Machine-learning estimates, not calculations

| Crystal | Functional | Remark | Work per unit area to separate the interface into two free surfaces [J/m^2] |
|---|---|---|---|
| Pm-3m TaIr3(100) on I41/a CaWO4(001) | estimated r²SCAN+rVV10 | this method failed a lab check: work of separation | 2.38 |